Surrogate-model predictions

[ML-r2SCAN+rVV10] P63/mmc Zn(0001) covered by Pbcn W2C(101): interfacial work of separation = 3.09 J m-2
[ML-r2SCAN+rVV10] Pm-3m NdZn(110) on C2/m BaBiO3(10-1) (remark: this method failed a lab check: work of separation): interfacial work of separation = 3.44 J m-2